# Output of a DFT surrogate (not simulated directly)

ML-HSE06+SOC run on In0.125Ga0.875As0.25P0.75/InxAl1−xP (x = 0.375) interface, strained to In0.125Al0.875As (001) (remark: this method failed a lab check) finished: electron barrier from In0.125Ga0.875As0.25P0.75 into In0.375Al0.625P = -0.10 eV
ML-r2SCAN+rVV10 run on Al3Sc (111)/W2C (111) stack (remark: this method failed a lab check) finished: ideal work of separation = 3.12 J m-2
ML-r²SCAN run on Ta4N5 (I4/m) finished: mean linear CTE at 300 K = 5.7 ppm/K
ML-r2SCAN+rVV10 with HSE06 band edges run on Ca2TmGaSe5 (Cmc21), Sm dopant on a Ca site, growth conditions giving the lowest defect formation energy (remark: further charges may be stable) finished: formation energy (E_F = E_g/2) = -0.28 eV
ML-r2SCAN with HSE06's shift run on amorphous La78Sc22 oxide (remark: a learned potential made the glass; this method failed a lab check) finished: estimated Tauc band gap = 5.00 eV
ML-r2SCANh run on CaBe3O4 (P-62c) finished: optical dielectric constant = 2.93
ML-r²SCAN run on HfTa3Ni3Al5 (Cm) finished: G-modulus = 116 GPa
ML-r2SCAN+rVV10 with HSE06 band edges run on F-43m InSb(100) on P63mc ZnO(0001)A finished: hole barrier from InSb into ZnO = 2.31 eV
ML-HSE run on Sm2OSeF2 (P63/m) finished: optical dielectric constant = 4.31
ML-r²SCAN run on amorphous Si70La11Mg10Ti9 oxide (remark: a learned potential made the glass) finished: formation energy = -3.02 eV/atom
ML-r2SCAN0 run on RbYHf2O6 (P2/m) finished: E_f = -3.54 eV/atom
ML-r²SCAN run on Bi (elemental bismuth) (I41/amd), single tungsten impurity atom finished: dissolution energy from the elemental solute = 3.44 eV
an ML model of the study of adsorption in HSE06 (starting from r2SCAN+rVV10's structures) run on Ca7Ti16N32 (Pm), (13-1) slab finished: E_ads(H) from HSE06 = -1.44 eV
ML-r2SCAN+rVV10 with HSE06 band edges run on Sn (100)/Y2Si2O7 (111) stack finished: n-type barrier height = 2.57 eV
ML-r²SCAN run on Ba3Ti7Mn2Ge2W6 (R-3m) finished: unscreened plasma frequency = 2.25 eV
ML-r²SCAN run on Hg2Zn2TeS3 (C2), (101) surface finished: ionization potential (IP) = 5.82 eV
an ML model of a dielectric-dependent hybrid+SOC run on SrZrxHf1−xO3 (x = 0.75)/PbSnO3 interface, strained to BaSnO3 (001) (remark: this method failed a lab check) finished: electron barrier from SrZr0.75Hf0.25O3 into PbSnO3 = -2.03 eV
ML-r2SCAN with HSE06's shift run on amorphous La77Hf23 oxynitride with 28% N (remark: a learned potential made the glass; this method failed a lab check) finished: estimated Tauc band gap = 3.20 eV
ML-r2SCAN+rVV10 run on Cu (111)–ML α-In2Se3 (octahedral In down) interface finished: unrelaxed W_sep = 1.25 J m-2
ML-HSE run on Ga5As3O3 (Pmm2), O-on-Ga antisite defect (remark: further charges may be stable) finished: (0/-1) CTL above the VBM = 0.60 eV
ML-r2SCAN with HSE06 band edges run on Ca2Sn (dicalcium stannide) (Pnma), La dopant on a Ca site, growth conditions giving the lowest defect formation energy (remark: further charges may be stable) finished: formation energy (E_F = E_g/2) = 0.08 eV
ML-r2SCAN, quasi-harmonic to first order run on K4Si23 (Pm-3n) finished: α_V/3 at 300 K (r2SCAN) = 9.2 ppm/K
ML-HSE run on GaSb (F-43m), Ga on Sb's site (remark: further charges may be stable) finished: (0/-1) CTL above the VBM = 0.10 eV
ML-r²SCAN run on Hf7InSn2N13 (P-1) finished: E_f = -1.28 eV/atom